A fitted model's guesses (not first-principles results).

Compound & Symmetry & Functional & Poisson's ratio ν \\
\hline
La6Mg4Si5Rh10 & #139 & ML-r2SCAN & 0.321 \\
Ca2ZnCu4Te3 & P-3m1 & ML-r2SCAN & 0.367 \\
Rb21FeGe29Pt28 & P2/c & ML-r2SCAN & 0.302 \\
HfCrSe4 & #12 & ML-r²SCAN+rVV10 & 0.292 \\
CaRu2 & #194 & ML-r2SCAN & 0.364 \\
cerium(III) sulfide & #12 & ML-r2SCAN & 0.293 \\
Cr2FeAuS & #123 & ML-r2SCAN & 0.292 \\
Ca2Pt3AgSi4 & #115 & ML-r2SCAN & 0.342 \\
C14H7ClN4O5 & #2 & ML-r²SCAN+rVV10 & 0.318 \\
V2NiPd6 & #69 & ML-r2SCAN & 0.327 \\
Bi4CoZn & #216 & ML-r2SCAN & 0.390 \\
Tc4CN & #187 & ML-r2SCAN & 0.252 \\